A fitted model's guesses for known or invented materials (not first-principles results).

Calculations on a Tm-on-Ga substitution in strontium gallate (P2₁/c) with an ML model of the study of a defect (r²SCAN, against HSE06's band edges) (remark: further charges may be stable) yield a ΔE_f of the defect at midgap under optimal growth conditions for its formation of 1.1 eV.